* protactinium plutonium oxide PaPuO$_{4}$ in R$\bar{3}$m: ML-r2SCAN meta-GGA electron effective mass along the c axis 7.8 mₑ
* Na$_{2}$GeP$_{2}$ in Ibam: ML-r²SCAN+rVV10 electron effective mass along the c axis 0.59 mₑ
* vanadium monotelluride (VTe) in P6$_{3}$/mmc: ML-r2SCAN meta-GGA electron effective mass along the c axis 1.03 mₑ
* AgAuIn$_{3}$AsTe$_{4}$ in C2: ML-r²SCAN+rVV10 electron effective mass along the c axis 0.062 mₑ